Estimated by a model fitted to DFT

{"formula": "HfW2(111) [Fd-3m] on a PrBr3(11-20) [P63/m] substrate", "xc": "surrogate r2SCAN+rVV10", "remark": "this method failed a lab check: work of separation", "work of separation per unit area [J m⁻²]": 1.1}
{"formula": "Fd-3m HfMo2(111) on Fm-3m Cu(110)", "xc": "surrogate r2SCAN+rVV10", "work of separation per unit area [J m⁻²]": 3.9}